Rough figures, taken from calculations and perturbed at random

monoclinic HfO2, La on Hf's site next to interstitial Li / approximate HSE06 / binding energy for E_F pinned at mid-gap 0.32 eV